Estimates for ideal, clean interfaces

[ML-estimated r2SCAN+rVV10] zirconium(0001) on rhombohedral trifluoride-type aluminum fluoride (01−12) (remark: this method failed a lab check: a work of adhesion's change between two substrates): interfacial cleavage energy = 1.17 J/m²
[ML-estimated r2SCAN+rVV10] orthorhombic Ag3Sn(100)/hexagonal ZrNi3(10-11) interface: work of separation (WoS) = 3.18 J/m²
[ML-estimated r2SCAN+rVV10] iridium(111) on MnP-type nickel germanide (210) (remark: this method has passed no lab check, and failed one on pairs that react): interfacial cleavage energy = 3.4 J/m²
[ML-estimated r2SCAN+rVV10] cubic Co2FeAl(100)/monoclinic Sb2AsS2(20-1) interface (remark: this method failed a lab check: work of separation): work of separation (WoS) = 2.26 J/m²
[ML-estimated r2SCAN+rVV10] orthorhombic SrNbO3(010)/hexagonal nickel antimonide (10-11) interface: work of separation (WoS) = 2.31 J/m²
[ML-estimated r2SCAN+rVV10] cerium(111) on rutile-type tin dioxide (101) (remark: this method failed a lab check: a work of adhesion's change between two substrates): interfacial cleavage energy = 5.94 J/m²
[ML-estimated r2SCAN+rVV10] P21/m Nb2Se3(10-1) on P21/m TaSe3(10-2): work of separation (WoS) = 0.39 J/m²
[ML-estimated r2SCAN+rVV10] orthorhombic Pd3Te2(010)/cubic nickel(100) interface: work of separation (WoS) = 2.85 J/m²
[ML-estimated r2SCAN+rVV10] cubic PdGa(100)/cubic lithium(110) interface: work of separation (WoS) = 1.97 J/m²
[ML-estimated r2SCAN+rVV10] rhombohedral KHoS2(10-14)/orthorhombic tin monosulfide (100) interface: work of separation (WoS) = 0.58 J/m²
[ML-estimated r2SCAN+rVV10] rhombohedral PdCoO2(01-15)/tetragonal tin(100) interface: work of separation (WoS) = 2.58 J/m²
[ML-estimated r2SCAN+rVV10] Fe(110) on WSi2(001) (molybdenum disilicide structure) (remark: this method has passed no lab check, and failed one on pairs that react): interfacial cleavage energy = 4.27 J/m²